Estimates for ideal, clean interfaces

formula; functional; remark; interfacial work of separation [J/m²]
I4/mcm CuAl2(211) on I-42d SiO2(100); surrogate r2SCAN+rVV10; this method failed a lab check: work of separation; 2.2
tetragonal Si3Ge(210) [diamond structure (310)] covered by orthorhombic FeB(001); surrogate r2SCAN+rVV10; this method failed a lab check: work of separation; 2.7